| Compound | Space group | Theory | Remark | ∂Eg/∂p [meV/GPa] |
|---|---|---|---|---|
| DySF | P21/c | ML-r2SCAN | 4f levels left out | -18 |
| C14H18Cl2N2Pd | P-1 | ML-r2SCAN+rVV10 | - | -29 |
| Rb2MgAs2O7 | P42/mnm | ML-r2SCAN | - | 62 |
| MgB2S4O16 | P21/c | ML-r2SCAN | - | 81 |
| BaSr2As2 | Pc | ML-r2SCAN+rVV10 | - | -6 |
| HMgInS3 | Cm | ML-r2SCAN+rVV10 | - | 74 |
| Sr6Ni3SbAs2O18 | Pna21 | ML-r2SCAN+U | - | 0 |
| Rb2ZnGe3F16 | P-1 | ML-r2SCAN | - | 48 |